Source of all values: a machine-learned model estimating the named method's output, not calculations or measurements. Some random noise has been added.

If estimated r2SCAN+rVV10 is used for TiN(001) in contact with HfSi(111) (FeB structure) across an interface containing O at 9.3 atoms per nm² (remark: this method has passed no lab check, and failed one on pairs that react), the resulting film-substrate work of separation (including relaxation, with the impurity remaining on the surface where it is more stable) is about 1.2 J/m2.
With exchange and correlation described by estimated r2SCAN+rVV10, the interfacial work of separation (both surfaces relaxed, impurity retained by the one that binds it more strongly) for the Na(110)/B-ended aluminium diboride-type TiB2(0001) boundary decorated with Al at an areal density of 12.6 nm^-2 (remark: this method has passed no lab check, and failed one on pairs that react) is 1.6 J/m².
The estimated HSE06 functional places the interstitial detachment energy (cost of moving the added interstitial far from the cluster, all species neutral) for interstitial Mn attached to the In3V cluster in Si (Fd-3m) at 1.97 eV.
The estimated r2SCAN+rVV10 prediction for the work of separation of a film of Al(111) on Zr-ended aluminium diboride-type ZrB2(0001) with 3.3 H atoms per square nanometre at the interface (remark: this method has passed no lab check, and failed one on pairs that react) is 3.0 J/m2.
Estimated r2SCAN puts the relaxed work of separation (cost per unit area of detaching the film, with the impurity on the more favourable face) for the Pt(111)-on-Ni2B(101) (CuAl2 structure) interface carrying 8.4 B atoms per square nanometre (remark: not checked against measurements) at 3.40 J/m².
Here the relaxed work of separation (cost per unit area of detaching the film, with the impurity on the more favourable face) for the La(111)/B-ended ZrB2(0001) (aluminium diboride structure) stack with F at a dose of 5.1e14 cm^-2 between the layers (remark: this method has passed no lab check, and failed one on pairs that react) is given by estimated r2SCAN+rVV10 as about 4.36 J/m2.
With estimated HSE06, the defect-pair binding energy for the Ni-on-Si substitution and the Ca_Si substitutional defect in adjacent positions in the Si lattice (remark: all defects neutral) is about 1.71 eV.
The short answer is that the estimated r2SCAN minimum segregation energy (interface minus semiconductor interior, at the most favourable site) for the Os (hcp)/Si(110) heterointerface hosting one Cr atom in an interstitial position (remark: an idealized interface) is -1.8 eV.
Estimated interstitial trapping energy (energy before capture minus energy after, neutral charge states throughout) for interstitial Cl attached to a vacancy decorated with four Bi on adjacent substitutional sites in Si (Fd-3m) (estimated HSE06): 0.59 eV.
The predicted solute segregation energy (energy with the dopant at its preferred interface site less that with it in the semiconductor) for the Er3Si5 (AlB2 type with ordered vacancies)/Ge(110) interface with Co at an interstitial site (remark: an idealized interface), using estimated r2SCAN, is -2.17 eV.
The estimated HSE06 value of the neutral-pair binding energy for the nearest-neighbour configuration of the Sc-on-Ge substitution and substitutional Al on the Si site in SiGe, ordered as zinc blende (the real alloy is random) is 0.74 eV.
The impurity-modified work of separation obtained with estimated r2SCAN for NiAl(110) bonded to Y-ended aluminium diboride-type YB2(11-21) with Ti at 0.71 monolayer coverage in between (remark: not checked against measurements) is 2.59 J/m2.
